Estimated by a model fitted to DFT

compound, space group, case, functional, remark, result
BN, F-43m, Zr on B's site next to interstitial Cu, ML-estimated HSE06, -, binding energy (positive if they attract) (Zr_B(-1) + Cu_i(-1) → Zr_B–Cu_i(-2)) 1.46 eV
silicon, -, C_Si-F_Si pair, estimated HSE06, -, "binding energy, neutral complex from neutral partners 1.2 eV"
zircon-type ZrSiO4, -, sodium at a zirconium site beside boron on the zirconium site, estimated HSE06, shallow levels aren't counted, transition level above valence band (-1/-2) 1.36 eV
Al2O3, R-3c, "S migration by the interstitial mechanism, corundum, charge 0", ML-r2SCAN, -, migration barrier 1.37 eV
wurtzite GaN, -, Hf_Ga-F_i complex, estimated HSE06, shallow levels aren't counted, location of ε(+2/+1) above the valence band edge 0.21 eV
HfSiO4, I41/amd, "Ge_i carrying total charge +2, zircon-type", ML-r2SCAN, -, migration barrier 0.78 eV
α-quartz SiO2, P3221, "lithium replacing a silicon atom paired with an extra, interstitial carbon atom", surrogate HSE06, -, stabilization energy of the pair in Li_Si(-3) + C_i(-2) → Li_Si–C_i(-5) -2.59 eV
w-AlN, -, Ta occupying one Al site paired with P occupying one Al site at nearest-neighbour distance, ML-predicted HSE06, -, binding energy of the pair in charge state -1 1.96 eV
polar orthorhombic HfO2, Pca21, Sc on Hf's site next to interstitial N, estimated HSE06, -, binding energy of the +3 complex 1.2 eV
GeO2, -, "interstitial Pt atom, q = +2, rutile", surrogate HSE06, -, energy barrier for diffusion (excluding formation) 1.26 eV
diamond-cubic Ge, -, nearest-neighbor pair of a missing Ge atom and Zn in place of one Ge atom, surrogate HSE06, -, neutral-state association energy 1.34 eV
InGaZnO4, P2/m, "Si on Ga's site next to Zr on In's site, an ordered alloy", estimated HSE06, -, "energy lowering upon pairing, Si_Ga(+1) + Zr_In(+1) → Si_Ga–Zr_In(+2) -0.16 eV"